interface of AlAs with Al$_{0.875}$Ga$_{0.125}$As$_{0.875}$P$_{0.125}$ grown on GaAs(001) / ML-HSE06+SOC (remark: this method failed a lab check) / VBO (AlAs − Al$_{0.875}$Ga$_{0.125}$As$_{0.875}$P$_{0.125}$) 0.0 eV
interface of AlAs$_{1-x}$Sb$_x$ (x = 0.9375) with GaAs$_{1-x}$Sb$_x$ (x = 0.8125) grown on GaP$_{0.25}$Sb$_{0.75}$(110) / ML-HSE06+SOC (remark: this method failed a lab check) / VBO (AlAs$_{0.0625}$Sb$_{0.9375}$ − GaAs$_{0.1875}$Sb$_{0.8125}$) -0.3 eV
interface of MgSe$_{1-x}$Te$_x$ (x = 0.25) with InP$_{1-x}$Sb$_x$ (x = 0.125) grown on InAs(001) / ML-HSE06+SOC (remark: this method failed a lab check) / VBO (MgSe$_{0.75}$Te$_{0.25}$ − InP$_{0.875}$Sb$_{0.125}$) -1.1 eV
ZnSe0.6875Te0.3125/Zn0.5625Cd0.4375S on GaAs(001) / ML-HSE06+SOC (remark: this method failed a lab check) / VBO (ZnSe$_{0.6875}$Te$_{0.3125}$ − Zn$_{0.5625}$Cd$_{0.4375}$S) 1.2 eV
interface of MgS$_{1-x}$Se$_x$ (x = 0.125) with Hg$_{0.0625}$Zn$_{0.9375}$S$_{0.4375}$Se$_{0.375}$Te$_{0.1875}$ grown on AlSb(001) / ML-HSE06+SOC (remark: this method failed a lab check) / VBO (MgS$_{0.875}$Se$_{0.125}$ − Hg$_{0.0625}$Zn$_{0.9375}$S$_{0.4375}$Se$_{0.375}$Te$_{0.1875}$) -1.4 eV
interface of InAs$_{1-x}$P$_x$ (x = 0.625) with In$_x$Al$_{1-x}$As (x = 0.25) grown on InP(001) / ML-HSE06+SOC (remark: this method failed a lab check) / VBO (InAs$_{0.375}$P$_{0.625}$ − In$_{0.25}$Al$_{0.75}$As) 0.1 eV
interface of InAs$_{1-x}$Sb$_x$ (x = 0.0625) with In$_{0.3125}$Ga$_{0.6875}$As$_{0.125}$Sb$_{0.875}$ grown on In$_{0.875}$Al$_{0.125}$As(110) / ML-HSE06+SOC (remark: this method failed a lab check) / VBO (InAs$_{0.9375}$Sb$_{0.0625}$ − In$_{0.3125}$Ga$_{0.6875}$As$_{0.125}$Sb$_{0.875}$) -0.6 eV
In0.75Ga0.25As/InAs0.5P0.5 on GaAs(110) / ML-HSE06+SOC (remark: this method failed a lab check) / VBO (In$_{0.75}$Ga$_{0.25}$As − InAs$_{0.5}$P$_{0.5}$) 0.2 eV
interface of Zn$_x$Cd$_{1-x}$Se (x = 0.1875) with GaAs$_{1-x}$Sb$_x$ (x = 0.5625) grown on InP(001) / ML-HSE06+SOC (remark: this method failed a lab check) / VBO (Zn$_{0.1875}$Cd$_{0.8125}$Se − GaAs$_{0.4375}$Sb$_{0.5625}$) -1.2 eV
interface of AlAs$_{1-x}$Sb$_x$ (x = 0.375) with In$_x$Al$_{1-x}$P (x = 0.9375) grown on InP(001) / ML-HSE06+SOC (remark: this method failed a lab check) / VBO (AlAs$_{0.625}$Sb$_{0.375}$ − In$_{0.9375}$Al$_{0.0625}$P) 0.4 eV
interface of In$_x$Ga$_{1-x}$As (x = 0.625) with Al$_x$Ga$_{1-x}$As (x = 0.5) grown on In$_{0.9375}$Ga$_{0.0625}$P(001) / ML-HSE06+SOC (remark: this method failed a lab check) / VBO (In$_{0.625}$Ga$_{0.375}$As − Al$_{0.5}$Ga$_{0.5}$As) 0.2 eV
In0.9375Ga0.0625P0.4375Sb0.5625/Cd0.625Mg0.375Se on GaAs0.125Sb0.875(001) / ML-HSE06+SOC (remark: this method failed a lab check) / VBO (In$_{0.9375}$Ga$_{0.0625}$P$_{0.4375}$Sb$_{0.5625}$ − Cd$_{0.625}$Mg$_{0.375}$Se) 1.5 eV
interface of In$_x$Al$_{1-x}$P (x = 0.375) with CdSe grown on Si$_{0.125}$Ge$_{0.875}$(001) / ML-HSE06+SOC (remark: this method failed a lab check) / VBO (In$_{0.375}$Al$_{0.625}$P − CdSe) -0.1 eV
interface of Hg$_x$Mg$_{1-x}$Te (x = 0.375) with Cd$_x$Mg$_{1-x}$Te (x = 0.6875) grown on CdTe(001) / ML-HSE06+SOC (remark: this method failed a lab check) / VBO (Hg$_{0.375}$Mg$_{0.625}$Te − Cd$_{0.6875}$Mg$_{0.3125}$Te) 0.0 eV
interface of In$_{0.9375}$Ga$_{0.0625}$As$_{0.1875}$P$_{0.8125}$ with GaAs$_{1-x}$Sb$_x$ (x = 0.875) grown on GaSb(001) / ML-HSE06+SOC (remark: this method failed a lab check) / VBO (In$_{0.9375}$Ga$_{0.0625}$As$_{0.1875}$P$_{0.8125}$ − GaAs$_{0.125}$Sb$_{0.875}$) -0.7 eV
GaAs0.9375P0.0625/Al0.75Ga0.25As on InP(001) / ML-HSE06+SOC (remark: this method failed a lab check) / VBO (GaAs$_{0.9375}$P$_{0.0625}$ − Al$_{0.75}$Ga$_{0.25}$As) 0.4 eV
interface of Cd$_x$Mg$_{1-x}$S (x = 0.875) with In$_{0.625}$Ga$_{0.375}$As$_{0.625}$Sb$_{0.375}$ grown on InP(001) / ML-HSE06+SOC (remark: this method failed a lab check) / VBO (Cd$_{0.875}$Mg$_{0.125}$S − In$_{0.625}$Ga$_{0.375}$As$_{0.625}$Sb$_{0.375}$) -1.9 eV
interface of Hg$_x$Zn$_{1-x}$Te (x = 0.375) with Zn$_x$Cd$_{1-x}$Te (x = 0.0625) grown on CdTe(001) / ML-HSE06+SOC (remark: this method failed a lab check) / VBO (Hg$_{0.375}$Zn$_{0.625}$Te − Zn$_{0.0625}$Cd$_{0.9375}$Te) 0.3 eV
interface of In$_x$Ga$_{1-x}$As (x = 0.9375) with Al$_{0.4375}$Ga$_{0.5625}$As$_{0.8125}$Sb$_{0.1875}$ grown on AlAs$_{0.25}$Sb$_{0.75}$(001) / ML-HSE06+SOC (remark: this method failed a lab check) / VBO (In$_{0.9375}$Ga$_{0.0625}$As − Al$_{0.4375}$Ga$_{0.5625}$As$_{0.8125}$Sb$_{0.1875}$) -0.2 eV
interface of GaAs$_{1-x}$Sb$_x$ (x = 0.125) with In$_{0.125}$Al$_{0.3125}$Ga$_{0.5625}$As$_{0.75}$P$_{0.25}$ grown on GaAs(001) / ML-HSE06+SOC (remark: this method failed a lab check) / VBO (GaAs$_{0.875}$Sb$_{0.125}$ − In$_{0.125}$Al$_{0.3125}$Ga$_{0.5625}$As$_{0.75}$P$_{0.25}$) 0.5 eV
interface of InAs$_{1-x}$Sb$_x$ (x = 0.0625) with Al$_{0.9375}$Ga$_{0.0625}$As$_{0.0625}$Sb$_{0.9375}$ grown on Al$_{0.125}$Ga$_{0.875}$Sb(001) / ML-HSE06+SOC (remark: this method failed a lab check) / VBO (InAs$_{0.9375}$Sb$_{0.0625}$ − Al$_{0.9375}$Ga$_{0.0625}$As$_{0.0625}$Sb$_{0.9375}$) -0.1 eV
interface of Zn$_x$Cd$_{1-x}$Se (x = 0.3125) with Al$_{0.75}$Ga$_{0.25}$As$_{0.375}$Sb$_{0.625}$ grown on AlAs(001) / ML-HSE06+SOC (remark: this method failed a lab check) / VBO (Zn$_{0.3125}$Cd$_{0.6875}$Se − Al$_{0.75}$Ga$_{0.25}$As$_{0.375}$Sb$_{0.625}$) -1.2 eV
Si0.34375Ge0.65625/Zn0.4375Mg0.5625S on Si0.75Ge0.25(001) / ML-HSE06+SOC (remark: this method failed a lab check) / VBO (Si$_{0.34375}$Ge$_{0.65625}$ − Zn$_{0.4375}$Mg$_{0.5625}$S) 2.4 eV
AlAs0.3125Sb0.6875/In0.3125Al0.6875As0.8125Sb0.1875 on InP(001) / ML-HSE06+SOC (remark: this method failed a lab check) / VBO (AlAs$_{0.3125}$Sb$_{0.6875}$ − In$_{0.3125}$Al$_{0.6875}$As$_{0.8125}$Sb$_{0.1875}$) 0.3 eV
Zn0.375Cd0.625Se/In0.8125Al0.1875As on InP(001) / ML-HSE06+SOC (remark: this method failed a lab check) / VBO (Zn$_{0.375}$Cd$_{0.625}$Se − In$_{0.8125}$Al$_{0.1875}$As) -0.8 eV
interface of Cd$_x$Mg$_{1-x}$Se (x = 0.125) with Hg$_x$Cd$_{1-x}$Se (x = 0.4375) grown on In$_{0.875}$Al$_{0.125}$As(001) / ML-HSE06+SOC (remark: this method failed a lab check) / VBO (Cd$_{0.125}$Mg$_{0.875}$Se − Hg$_{0.4375}$Cd$_{0.5625}$Se) -0.9 eV
interface of In$_{0.3125}$Ga$_{0.6875}$As$_{0.75}$Sb$_{0.25}$ with In$_x$Al$_{1-x}$P (x = 0.5625) grown on In$_{0.375}$Al$_{0.625}$As(001) / ML-HSE06+SOC (remark: this method failed a lab check) / VBO (In$_{0.3125}$Ga$_{0.6875}$As$_{0.75}$Sb$_{0.25}$ − In$_{0.5625}$Al$_{0.4375}$P) 0.9 eV
interface of Si with Si$_{1-x}$Ge$_x$ (x = 0.21875) grown on Si$_{0.25}$Ge$_{0.75}$(001) / ML-HSE06+SOC (remark: this method failed a lab check) / VBO (Si − Si$_{0.78125}$Ge$_{0.21875}$) -0.1 eV
Hg0.6875Cd0.3125Te/Hg0.3125Cd0.4375Mg0.25Te on GaSb(001) / ML-HSE06+SOC (remark: this method failed a lab check) / VBO (Hg$_{0.6875}$Cd$_{0.3125}$Te − Hg$_{0.3125}$Cd$_{0.4375}$Mg$_{0.25}$Te) 0.3 eV
interface of GaAs$_{1-x}$Sb$_x$ (x = 0.625) with MgSe$_{1-x}$Te$_x$ (x = 0.1875) grown on GaSb(001) / ML-HSE06+SOC (remark: this method failed a lab check) / VBO (GaAs$_{0.375}$Sb$_{0.625}$ − MgSe$_{0.8125}$Te$_{0.1875}$) 1.8 eV
In0.0625Al0.9375Sb/AlSb on GaSb(110) / ML-HSE06+SOC (remark: this method failed a lab check) / VBO (In$_{0.0625}$Al$_{0.9375}$Sb − AlSb) 0.1 eV
interface of Si$_{1-x}$Ge$_x$ (x = 0.125) with Si$_{1-x}$Ge$_x$ (x = 0.5625) grown on Si$_{0.75}$Ge$_{0.25}$(001) / ML-HSE06+SOC (remark: this method failed a lab check) / VBO (Si$_{0.875}$Ge$_{0.125}$ − Si$_{0.4375}$Ge$_{0.5625}$) -0.4 eV